Estimates from a network trained on simulations for known or invented materials.

[ML-r²SCAN] triclinic AlSbO4·H2O (P-1), neutral vacancy on the H sublattice (V(H)), H-rich: defect formation enthalpy ΔHf = 3.33 eV
[ML-r²SCAN] monoclinic ScCa2LiSi5 (Pm): enthalpy of formation = -0.49 eV/atom
[ML-r²SCAN+U] monoclinic LiK2BO3 (C2), 300 K: phonon thermal conductivity of the isotopically pure crystal = 1.14 W m⁻¹ K⁻¹
[ML-vdW-DF-cx] orthorhombic BiCu2Cs4P (Pbam): estimated VBM–CBM gap = 0.78 eV
[ML-r²SCAN] In in Au at 900 K: segregation free energy at grain boundaries (ΔF_seg) = -0.24 eV
[ML-PBEsol] tetragonal PtFeP (P4/nmm), (103) slab: work function φ = 4.98 eV
[ML-r²SCAN with HSE06's shift] amorphous B36Y34Si30 oxynitride with 42% N (remark: a learned potential made the glass; this method failed a lab check): estimated band gap energy by the Tauc method = 4.54 eV
[ML-r²SCAN] Tl2Sc2NpS6 (C2/m): directionally averaged lattice thermal conductivity κl at 300 K for a monoisotopic composition (Peierls–Boltzmann equation, r2SCAN) = 1.43 W m⁻¹ K⁻¹
[ML-r²SCAN] orthorhombic Bi4AlPdCs4 (Pnma), (103) slab: ionization potential (IP) = 2.52 eV
[ML-r²SCAN] Zr48BeSi15 (P1), (-111) surface: surface formation energy = 1.92 J/m2
[ML-r²SCAN] crystalline Nb3Mo on amorphous Al2O3 with 7 O/nm² between them (remark: a learned potential made the glass; this method failed a lab check): effective work function of the metal on the dielectric = 4.50 eV
[ML-r²SCAN+rVV10] cubic BaF2(111)/tetragonal LaCuOS(001) junction (remark: this method failed a lab check): ideal work of separation = 0.66 J/m2
[ML-HSE06] trigonal Yb2TlK3Cl6 (P3): estimated VBM–CBM gap = 2.33 eV
[ML-r²SCAN] tetragonal La3BPt2Zn3 (I4/mmm): B0 = 80 GPa
[ML-DD-RSH-CAM] K4Mo3SO13 (Cmm2), interstitial H (remark: further charges may be stable): (1+/0) level relative to the valence band maximum = 3.85 eV
[ML-r²SCAN with HSE06 band edges] Ca2Al2Hf2O9 (Pbcn), Nb on Hf's site, in the growth that favours it most (remark: further charges may be stable): formation energy with the Fermi level at midgap = 0.52 eV